Estimates, from a fitted model

Columns: ML-estimated volume per atom [Å³]; ML-estimated characteristic Debye temperature [K]
Ce₅Ge₂C₂ | 24, 232
K₁.₆Rb₀.₄Cu₃O₁₃S₃ | 13.2, 353
YbIO | 23, 186
CNbO₂NF₂ | 14.2, 286
YZnS₂ | 22, 285
Na2GeC4O8 | 12.7, 355
Re₃Sb₇ | 22, 288
CoH₈N₆O₂S₂ | 10.2, 304